Learned estimates of DFT results for materials that may not exist:

Q: What does ML-DFT (r2SCAN) give for a (10-11)-oriented surface of Hf5C2 (R-3m)?
A: The surface formation energy is 2.19 J m-2.